MgNiPtS4Zn in I4mm by ML-r²SCAN+rVV10 => estimated band-gap energy 0.03 eV
Mg4O4Se5ThY2 in P-4m2 by ML-r2SCAN meta-GGA => r2SCAN-calculated ε_inf 5.27
In5RuZr(1 1 1) surface in P4/mmm by ML-r2SCAN meta-GGA => E_vac − EF 4.21 eV
Cu2GdLuO2S2 in Cmc21 by ML-r2SCAN meta-GGA => formation energy from the elements -2.23 eV/atom
ordered Mg0.5Cd0.5Se in P-4m2, Se diffusing interstitially, path: the easiest by ML-r²SCAN+rVV10 on a learned potential's paths => activation energy for migration 0.38 eV
PbHf3Si4O16 in P-4m2 by ML-r2SCAN meta-GGA (remark: without LO-TO splitting) => ω_max(Γ) 996 cm-1
amorphous Ge37As22Te23Se18 by ML-r2SCAN meta-GGA (remark: a learned potential made the glass) => total dielectric constant (electronic + ionic) 20.3
monolayer HfS2 on Zn(10-10) by ML-r²SCAN+rVV10 => unrelaxed interfacial cleavage energy 0.43 J/m²
LaHgO2Cl in P21/m by ML-r2SCAN meta-GGA => modulus of elasticity in shear 18.9 GPa
bilayer YS3 by ML-r²SCAN+rVV10 (remark: this method failed a lab check) => work of separation 0.328 J/m²
CsTbTe2(10-11) surface in R-3m, from the bulk band edges by ML-HSE06 hybrid DFT (remark: 4f levels left out) => valence band maximum below the vacuum level 4.15 eV
Zn(10-10)/monolayer SnS2 by ML-r²SCAN+rVV10 with HSE06 band edges (remark: this method failed a lab check) => electron barrier height 0.18 eV
AlP/Al0.5Ga0.5As0.6875P0.3125 on GaAs0.875P0.125(001) by ML-HSE06 + spin-orbit coupling (remark: this method failed a lab check) => valence band offset Ev(AlP) − Ev(Al0.5Ga0.5As0.6875P0.3125) -0.55 eV
monolayer BiOBr on Rh(111) by ML-r²SCAN+rVV10 => unrelaxed interfacial cleavage energy 0.60 J/m²
a-Y0.57Si0.21Mg0.22Ox by an ML model of a learned potential => mass density 4.32 g cm⁻³
Ca2HfF8 in C2/m by ML-r2SCAN meta-GGA => effective mass of a hole (m*h) 7.4 mₑ